ML estimates (not first-principles results).

When LuGa7O12 (Im-3) (at 300 K) is calculated with ML-r2SCAN, the isotopically pure lattice thermal conductivity is 5.5 W/(m K).

When silicon nitride (P3) (temperature: 300) is calculated with ML-r2SCAN, the mean lattice thermal conductivity with one isotope of each element at 300 K by the Boltzmann equation in r2SCAN is 144 W/(m K).

When BaLaAgTe$_2$S (Cmcm) (at 300 K) is calculated with ML-r2SCAN+rVV10, the isotopically pure lattice thermal conductivity is 1.77 W/(m K).

We ran ML-r2SCAN on CuN2F2 (C2/m) (at 300 K) and found that its isotopically pure lattice thermal conductivity is 2.88 W/(m K).

When PdSiO$_4$ (P2/m) (temperature: 300) is calculated with ML-r2SCAN, the mean lattice thermal conductivity with one isotope of each element at 300 K by the Boltzmann equation in r2SCAN is 47 W/(m K).

We ran ML-r2SCAN on Y6Al3Ga2BP12 (Pc) (at 300 K) and found that its isotopically pure lattice thermal conductivity is 3.4 W/(m K).

When KBe$_4$As$_3$ (P4/mmm) is calculated with ML-r2SCAN+rVV10, the mean lattice thermal conductivity with one isotope of each element at 300 K by the Boltzmann equation in r2SCAN is 8.2 W/(m K).

When PtSn$_3$Se$_4$S$_4$ (R$\bar{3}$m) (temperature: 300) is calculated with ML-r2SCAN, the mean lattice thermal conductivity with one isotope of each element at 300 K by the Boltzmann equation in r2SCAN is 12.4 W/(m K).

When Na$_6$MnS$_4$ (P6$_3$mc) (at 300 K) is calculated with ML-r2SCAN, the isotopically pure lattice thermal conductivity is 1.40 W/(m K).

When magnesium indium selenide (P1) (at 300 K) is calculated with ML-r2SCAN+rVV10, the isotopically pure lattice thermal conductivity is 3.7 W/(m K).

When CsWSbO$_6$ (Ima2) is calculated with ML-r2SCAN, the mean lattice thermal conductivity with one isotope of each element at 300 K by the Boltzmann equation in r2SCAN is 2.66 W/(m K).

When La$_2$CuAlSe$_5$ (Cmc2$_1$) (temperature: 300) is calculated with ML-r2SCAN+rVV10, the mean lattice thermal conductivity with one isotope of each element at 300 K by the Boltzmann equation in r2SCAN is 1.47 W/(m K).

We ran ML-r2SCAN+rVV10 on Al$_3$AsSe$_3$ (Cm) (at 300 K) and found that its isotopically pure lattice thermal conductivity is 12.0 W/(m K).

When Cs₂NaSb₂Sc (#72) (temperature: 300) is calculated with ML-r2SCAN+rVV10, the mean lattice thermal conductivity with one isotope of each element at 300 K by the Boltzmann equation in r2SCAN is 1.27 W/(m K).

When Ga$_2$SnTe$_4$ (I$\bar{4}$) (at 300 K) is calculated with ML-r2SCAN+rVV10, the isotopically pure lattice thermal conductivity is 0.98 W/(m K).

When Lu3Si6N11 (P4bm) is calculated with ML-r2SCAN, the mean lattice thermal conductivity with one isotope of each element at 300 K by the Boltzmann equation in r2SCAN is 4.6 W/(m K).

When rubidium orthosilicate (I$\bar{4}$) (at 300 K) is calculated with ML-r2SCAN, the isotopically pure lattice thermal conductivity is 0.77 W/(m K).

When C11H14N4O9 (P21) (at 300 K) is calculated with ML-r2SCAN+rVV10, the isotopically pure lattice thermal conductivity is 1.27 W/(m K).

When RbPuO3 (Pm-3m) (temperature: 300) is calculated with ML-r2SCAN, the mean lattice thermal conductivity with one isotope of each element at 300 K by the Boltzmann equation in r2SCAN is 7.4 W/(m K).

When ordered Hf$_{0.5}$Zr$_{0.5}$S$_5$ (Pmmn) (at 300 K) is calculated with ML-r2SCAN+rVV10, the isotopically pure lattice thermal conductivity is 4.1 W/(m K).

We ran ML-r2SCAN+rVV10 on NaIn$_3$Se$_3$ (Pnnm) (at 300 K) and found that its isotopically pure lattice thermal conductivity is 1.33 W/(m K).

When CdAl$_2$SiP$_4$ (I$\bar{4}$) (temperature: 300) is calculated with ML-r2SCAN+rVV10, the mean lattice thermal conductivity with one isotope of each element at 300 K by the Boltzmann equation in r2SCAN is 20.4 W/(m K).

We ran ML-r2SCAN+rVV10 on Ga(SH)S (Pna2$_1$) (at 300 K) and found that its isotopically pure lattice thermal conductivity is 5.3 W/(m K).

We ran ML-r2SCAN+rVV10 on platinum diselenide (P$\bar{3}$m1) (temperature: 300) and found that its mean lattice thermal conductivity with one isotope of each element at 300 K by the Boltzmann equation in r2SCAN is 43 W/(m K).